Estimated by a model fitted to DFT

Within surrogate r²SCAN+rVV10, cubic Pd (111)/cubic MgTe2 (100) (remark: this method failed a lab check: work of separation) is found to have an interfacial work of separation of 1.87 J m-2.

Within surrogate r²SCAN+rVV10, orthorhombic Cu3Al (001)/rhombohedral Ti5Al2C3 (0001) is found to have an interfacial work of separation of 4.04 J m-2.

F-43m AlAs(111)A on P63/mmc SrIn2P2(0001) was studied in surrogate r²SCAN+rVV10, where its interfacial work of separation equals 1.2 J m-2.

Within surrogate r²SCAN+rVV10, P-3m1 PtSe2(0001) on P-3m1 Ac2O3(0001) (remark: this method failed a lab check: work of separation) is found to have an interfacial work of separation of 0.84 J m-2.

Fm-3m Rh2P(100) on Pnma Sb2S3(101) was studied in surrogate r²SCAN+rVV10 (remark: this method failed a lab check: work of separation), where its interfacial work of separation equals 2.9 J m-2.

cubic Rh (100)/hexagonal Nb5N6 (10-10) was studied in surrogate r²SCAN+rVV10, where its interfacial work of separation equals 4.84 J m-2.

tetragonal NbGa3 (112)/hexagonal AlTi4N3 (0001) was studied in surrogate r²SCAN+rVV10, where its interfacial work of separation equals 4.12 J m-2.

P-3m1 Ta2C(01-11) on R32 Ni3Se2(10-11) was studied in surrogate r²SCAN+rVV10, where its interfacial work of separation equals 2.34 J m-2.

monoclinic BiO2 (111)/tetragonal ZnCN2 (110) was studied in surrogate r²SCAN+rVV10, where its interfacial work of separation equals 0.83 J m-2.

orthorhombic SrNbO3 (010)/hexagonal MoP (10-10) was studied in surrogate r²SCAN+rVV10, where its interfacial work of separation equals 2.02 J m-2.

Within surrogate r²SCAN+rVV10, Pm-3m Ti3AlN(100) on P42/mnm MgTa2O6(100) (remark: this method failed a lab check: work of separation) is found to have an interfacial work of separation of 1.53 J m-2.

monoclinic Ni3Sn4 (001)/cubic YMg (100) was studied in surrogate r²SCAN+rVV10, where its interfacial work of separation equals 2.53 J m-2.

I4/mcm Ta2Ni(101) on Im-3m Li(100) was studied in surrogate r²SCAN+rVV10, where its interfacial work of separation equals 2.65 J m-2.

cubic Cu (110)/cubic Nb3Au (100) was studied in surrogate r²SCAN+rVV10, where its interfacial work of separation equals 3.74 J m-2.

Within surrogate r²SCAN+rVV10, cubic ThGe (100)/cubic RuAl (100) is found to have an interfacial work of separation of 5.32 J m-2.

Within surrogate r²SCAN+rVV10, hexagonal PdTe (10-10)/cubic KMgH3 (110) (remark: this method failed a lab check: work of separation) is found to have an interfacial work of separation of 0.6 J m-2.

Within surrogate r²SCAN+rVV10, cubic NiMnSb (110)/tetragonal Na2HgO2 (110) (remark: this method failed a lab check: work of separation) is found to have an interfacial work of separation of 1.73 J m-2.

trigonal ZrS2 (0001)/cubic CeO2 (111) was studied in surrogate r²SCAN+rVV10, where its interfacial work of separation equals 0.49 J m-2.

hexagonal TiB2 (0001)/cubic TiRu (110) was studied in surrogate r²SCAN+rVV10, where its interfacial work of separation equals 5.32 J m-2.

cubic SrHg (100)/monoclinic Ba2TiO4 (001) was studied in surrogate r²SCAN+rVV10 (remark: this method failed a lab check: work of separation), where its interfacial work of separation equals 0.78 J m-2.

Within surrogate r²SCAN+rVV10, TiAl (101) on a KBr (001) substrate (remark: this method failed a lab check: a work of adhesion's change between two substrates) is found to have an interfacial work of separation of 0.49 J m-2.

tetragonal Hf2Si (211)/orthorhombic YSi (001) was studied in surrogate r²SCAN+rVV10, where its interfacial work of separation equals 2.35 J m-2.

P213 RhSi(100) on P6/mmm NbAu2(10-10) was studied in surrogate r²SCAN+rVV10, where its interfacial work of separation equals 4.05 J m-2.

cubic VH2 (110)/hexagonal BaAgSb (11-20) was studied in surrogate r²SCAN+rVV10 (remark: this method failed a lab check: work of separation), where its interfacial work of separation equals 1.27 J m-2.